Estimated by a model fitted to DFT

Task: estimate the estimated HSE06 result for the (C_O + Sn_Hf) complex in polar orthorhombic HfO2 (space group Pca21, orthorhombic) (remark: shallow levels aren't counted).
Answer: (+2/-2) thermodynamic transition level above the valence band edge 3.13 eV